Surrogate-model predictions

{"formula": "alpha-quartz SiO2", "sg": "P3221", "case": "P on Si's site next to interstitial Li", "xc": "ML-estimated HSE06", "remark": "shallow levels aren't counted", "+2/0 transition level relative to the CBM (downward) [eV]": 3.47}
{"formula": "C-type Sc2O3", "case": "complex of Ga at an O site and Sb replacing a Sc atom", "xc": "ML-predicted HSE06", "complex binding energy for total charge +2 [eV]": 1.28}
{"formula": "C", "sg": "Fd-3m", "case": "S_C-Na_i complex", "xc": "estimated HSE06", "remark": "shallow levels aren't counted", "transition level below conduction band (+2/+1) [eV]": 3.18}
{"formula": "α-Al2O3", "case": "+2 state of Ba in interstitial configuration", "xc": "surrogate r2SCAN", "migration barrier [eV]": 3.16}